(111) AgGa₂VO₆ surface in C2/c, from the bulk band edges | ML-HSE06 | ionization potential (IP): 7.64 eV
(134̄1) HgSiAsSe surface in R3m, from the bulk band edges | ML-r²SCAN+rVV10 | ionization potential (IP): 5.33 eV
(101̄1) Mg₃InN₃ surface in R3̄m, from the bulk band edges | ML-HSE06 | ionization potential (IP): 4.56 eV
(201̄) Cu₂Ge₃O₈ surface in C2/m, from the bulk band edges | ML-r2SCAN | ionization potential (IP): 7.03 eV
(001) SrHo₂Se₄ surface in Pnma, from the bulk band edges | ML-r2SCAN (remark: 4f levels left out) | ionization potential (IP): 5.65 eV
Zn2P2Se6 in C2/m, (110) surface, from the bulk band edges | ML-r²SCAN+rVV10 | ionization potential (IP): 5.73 eV
(001) ZnGa₂O₄ surface in Imma, from the bulk band edges | ML-r2SCAN | ionization potential (IP): 8.24 eV
YBO3 in P21, (001) surface, from the bulk band edges | ML-r2SCAN | ionization potential (IP): 6.68 eV
(100) YRhO₃ surface in Pnma, from the bulk band edges | ML-r2SCAN | ionization potential (IP): 4.85 eV
(100) LiSrZnAlO₄ surface in I4̄, from the bulk band edges | ML-r2SCAN | ionization potential (IP): 6.62 eV
(2̄21) SrMo₃O₁₀ surface in P1̄, from the bulk band edges | ML-HSE06 | ionization potential (IP): 8.55 eV
Zn3MoP4 in Pmc21, (010) surface, from the bulk band edges | ML-r2SCAN | ionization potential (IP): 5.10 eV